Rough figures, taken from calculations and perturbed at random.

If you need the E(2+/1+) - E_VBM for the complex formed by fluorine incorporated on the sulfur sublattice and fluorine incorporated on the sulfur sublattice in 2H-MoS₂ (#194) (remark: F_S–F_S(+2) has its parts in two layers), approximate r2SCAN meta-GGA gives 0.25 eV.
Our approximate r2SCAN meta-GGA estimate of the E(3-/5-) - E_VBM for the complex formed by a zirconium vacancy and a hydrogen interstitial defect in ZrHfO₄ (#7, alloy in an ordered configuration) (remark: v_Zr–H_i(-5) may not be converged) is 3.78 eV.
The E(1+/0) - E_VBM obtained with approximate HSE06 hybrid DFT for the complex formed by silver incorporated on the zinc sublattice and magnesium incorporated on the zinc sublattice in B4 ZnO is about 0.6 eV.
Next is F on O's site next to N on O's site in anatase TiO2 (I41/amd) (remark: F_O–N_O(+8) may not be converged; F_O–N_O(+6) has rearranged away from the named sites; F_O–N_O(+6) may not be converged), where approximate HSE06 hybrid DFT puts the E(8+/6+) - E_VBM at about 1.2 eV.
